Estimates only: a machine-learned model predicted what each named method would give, and no value below is a calculation or measurement. Some random noise has been added.

ML-r2SCAN | P occupying one Si site where Nb meets Si(001) (remark: an idealized interface) | segregation energy | -0.7 eV
ML-HSE06 puts the binding energy (separated minus paired, all defects neutral) for the F-on-S substitution immediately neighbouring the Fe_i defect in bulk 2H-MoS2 at 0.29 eV.
Property: interfacial work of separation; system: TiN(001) bonded to tungsten carbide-type TaN(10-10) with 0.40 ML of B in between (remark: not checked against measurements); ML-r2SCAN value: 1.6 J/m².
Modelling an interstitial Ni atom at an interface site in the ScNiSi/Si(111) stack (remark: an idealized interface) with ML-r2SCAN, one finds that the minimum segregation energy (interface minus semiconductor interior, at the most favourable site) is -0.9 eV.
For the complex binding energy (sum of the two neutral formation energies minus that of the neutral pair) of As at a site normally held by S paired with the Hf-on-Zn substitution at nearest-neighbour distance in zinc-blende ZnS, ML-HSE06 yields 3.9 eV.
With exchange and correlation described by ML-r2SCAN+rVV10, the work of adhesion (energy per area to part the interface into relaxed surfaces, leaving the impurity where the energy is lower) for the RuAl(110)/YF3(001) (β-YF3 structure) boundary decorated with O at a coverage of 0.79 ML (remark: this method failed a lab check: a work of adhesion's change between two substrates) is about 0.9 J/m².
For the best-site segregation energy (interface minus semiconductor interior) of the Be_Si substitutional defect at an interface site in the Zr5Ge3/SiGe(001) stack (remark: an idealized interface), ML-r2SCAN yields about -1.42 eV.
The bulk-to-interface transfer energy (dopant energy at the best interface site minus that in the semiconductor) for a single Ni interstitial at the plane of contact between V3Ge and SiGe(001) (remark: an idealized interface), according to ML-r2SCAN, is about -2.30 eV.
The energy of segregation (dopant at the optimal interface site minus dopant in the semiconductor) for a single Sc interstitial at the interface of SiGe(001) with an overlayer of EuSi2 (remark: an idealized interface), according to ML-r2SCAN, is -2.8 eV.
In ML-r2SCAN, the segregation energy associated with the S_Si substitutional defect at the boundary between Si(110) and a film of IrO2 (remark: an idealized interface) is -4.7 eV.
For the impurity-modified work of separation of a layer of Ni(111) on a substrate of TaN-ended ε-TaN-type TaN(11-21) with 6.7e14 O atoms per square centimetre sandwiched between them (remark: not checked against measurements), ML-r2SCAN yields 1.1 J/m².
The predicted defect-pair binding energy (all species neutral, positive for attraction) for an extra Fe atom between lattice sites immediately neighbouring a single Al atom replacing Si in HfSiO4, using ML-HSE06, is 6.38 eV.
The table lists the ML-HSE06 complex binding energy (sum of the two neutral formation energies minus that of the neutral pair) for one Zr atom in place of a host Si atom with substitutional Mg on the Ge site as its nearest neighbour in SiGe, ordered as zinc blende (the real alloy is random) as 2.3 eV.
